formula, space group, case, theory, remark, result
tetragonal ZrPb₂O₆, P4₂/mnm, -, ML-r2SCAN shifted to the HSE06 gap, -, lowest photon energy with direct absorption coefficient α_dir ≥ 1 μm⁻¹ 2.63 eV
tetragonal Ag₄Au₄Ga, I4/mmm, -, ML-r²SCAN, -, localised surface plasmon Q factor (−ε1/ε2) for 633 nm light 2.78
La4SbSe3, I4/mmm, -, ML-r2SCAN+rVV10, "probably metallic, and in good metals electrons carry most of the heat", glass limit of κ_lat 0.525 W/m-K
monoclinic MgAlF₅, C2/c, -, ML-r2SCAN shifted to the HSE06 gap, -, ideal PCE at 0.5 μm absorber thickness (direct transitions only) 0.0 %
monoclinic RbAgCdF₄, P2₁/m, -, ML-r2SCAN+rVV10 shifted to the HSE06 gap, -, estimated absorption onset energy minus bandgap 0.857 eV
YBO2Te, Cmc21, (110) surface, ML-r²SCAN, -, directionally averaged tensile surface stress 0.32 N/m
ZrSn, P63/mmc, "neutral Sn vacancy, Sn-rich", ML-r²SCAN, -, change in net magnetic moment 0.00 Bohr magnetons
orthorhombic In₆Ga₃PtI₃O₁₄, Pna2₁, -, ML-HSE06, -, estimated E_gap with SO coupling 1.98 eV
MgScF5, R-3c, at 300 K, ML-r²SCAN, -, Γ_4ph as a percentage of Γ_total for heat-carrying phonons 18.6
Ir (001)/HfGeO₄ (001) (scheelite type) interface, -, -, ML-r2SCAN+rVV10, this method failed a lab check, adhesion work (no more than twice the surface energy of the metal) 1.65 J m-2
orthorhombic SrTaO₃, Pnma, -, ML-r²SCAN, -, ZPE 56.7 meV atom⁻¹
rhombohedral Ti₂Ru₃As₂, R3m, -, ML-r²SCAN, -, largest squared thickness coupling factor 0.25 %
hexagonal AlGe₂Se(10-11) slab, P6₃/mmc, from the bulk band edges, ML-HSE06, -, electron affinity (EA) 3.89 eV
monoclinic MgMo₂O₇, P2₁/c, B in an interstitial position, "ML-r2SCAN, against HSE06's band edges", -, deepest defect level measured from the nearest band edge 2.22 eV
monoclinic CuAlGe₂N₄(110) slab, Pc, from the bulk band edges, ML-HSE06, -, electron affinity (EA) 3.25 eV
rhombohedral Mg₂VMoRh₂N₂, R-3m, -, ML-r²SCAN, -, interband imaginary permittivity ε″ at 1 eV 41.3